Surrogate-model predictions

formula & method & remark & ideal work of separation (W_sep) [J m-2] \\
\hline
Cr3C2(001)/Pr2O2S(01-11) junction & ML-r2SCAN+rVV10 & this method failed a lab check: work of separation & 1.67 \\
CoCr2O4(100)/ZnIn2Se4(100) junction & ML-r2SCAN+rVV10 & - & 0.98 \\
TiN(100)/Cu2ZnGeTe4(001) junction & ML-r2SCAN+rVV10 & this method failed a lab check: work of separation & 1.3 \\
WSi2(001)/MnPt(001) junction & ML-r2SCAN+rVV10 & - & 3.73 \\
PtCoO2(0001)/SrGeTeO6(0001) junction & ML-r2SCAN+rVV10 & this method failed a lab check: work of separation & 0.99 \\
YPt3(110)/Sb2Se3(100) junction & ML-r2SCAN+rVV10 & this method failed a lab check: work of separation & 1.83 \\
Pm-3m TmIn3(100) on I4/mmm SnF4(001) & ML-r2SCAN+rVV10 & this method failed a lab check: work of separation & 1.86 \\
Cu(100)/ZrB12(110) junction & ML-r2SCAN+rVV10 & - & 3.7 \\